Compound; Theory; Remark; Ideal work of separation (W_sep) [J m⁻²]
orthorhombic yttrium orthoferrite (110) grown on hafnium oxide (010) [Pbca]; ML-r²SCAN+rVV10; this method failed a lab check; 2.51
Pnma Ni2Si(001) on P63/mmc AgCoO2(0001); ML-r²SCAN+rVV10; this method failed a lab check; 2.53
orthorhombic scandium digermanide (010) grown on hexagonal ruthenium(0001); ML-r²SCAN+rVV10; this method failed a lab check; 4.37
monoclinic zinc tungstate (010) grown on chalcopyrite silver gallium telluride (101); ML-r²SCAN+rVV10; this method failed a lab check; 0.33
rock-salt cadmium oxide (100) grown on cubic lead selenide (100); ML-r²SCAN+rVV10; this method failed a lab check; 0.72
cubic aluminum phosphide (100) grown on tetragonal Sr4As2O(110); ML-r²SCAN+rVV10; this method failed a lab check; 1.27
fcc aluminum(110) grown on orthorhombic bismuth oxysulfide (021); ML-r²SCAN+rVV10; this method failed a lab check; 1.11
cubic YZn(111) grown on orthorhombic RuGa2(010); ML-r²SCAN+rVV10; this method failed a lab check; 3.16
rhombohedral KNdS2(10-14) grown on rock-salt lutetium nitride (100); ML-r²SCAN+rVV10; this method failed a lab check; 0.68
cubic rubidium fluoride (100) grown on orthorhombic perovskite sodium magnesium fluoride (001); ML-r²SCAN+rVV10; this method failed a lab check; 0.44
γ-AgI(110) grown on half-Heusler niobium iron antimonide (110); ML-r²SCAN+rVV10; this method failed a lab check; 1.47
Pm-3m TmMg(111) on Fm-3m GeTe(100); ML-r²SCAN+rVV10; this method failed a lab check; 2.73
orthorhombic scandium monogermanide (111) grown on orthorhombic Na2PtO2(011); ML-r²SCAN+rVV10; this method failed a lab check; 0.74
pyrite-type palladium diarsenide (100) grown on gallium selenide (0001) [P63/mmc]; ML-r²SCAN+rVV10; this method failed a lab check; 0.30
P-3m1 PtSe2(0001) on Pmn21 WTe2(001); ML-r²SCAN+rVV10; this method failed a lab check; 0.31
B2 HoRh(111) grown on scheelite-type SrZnF4(001); ML-r²SCAN+rVV10; this method failed a lab check; 1.68
trigonal beryllium fluoride (10-10) grown on MAX-phase Ti2AlN(10-10), fit 3; ML-r²SCAN+rVV10; this method failed a lab check; 1.27
cubic lead titanate (110) grown on trigonal titanium diselenide (0001); ML-r²SCAN+rVV10; this method failed a lab check; 0.35
zircon-type zirconium silicate (100) grown on tetragonal tin(101); ML-r²SCAN+rVV10; this method failed a lab check; 0.67
β-ZrMo2O8(20-1) grown on tetragonal manganese dioxide (100); ML-r²SCAN+rVV10; this method failed a lab check; 1.14
cubic barium stannate (100) grown on hexagonal holmium(0001); ML-r²SCAN+rVV10; this method failed a lab check; 4.32
γ′-Cu3Al(100) grown on orthorhombic barium titanate (100); ML-r²SCAN+rVV10; this method failed a lab check; 1.42
rhombohedral RbNdS2(10-14) grown on rhombohedral Pt2Te3(0001); ML-r²SCAN+rVV10; this method failed a lab check; 0.38
hexagonal manganese arsenide (10-10) grown on trigonal silica(01-11); ML-r²SCAN+rVV10; this method failed a lab check; 0.86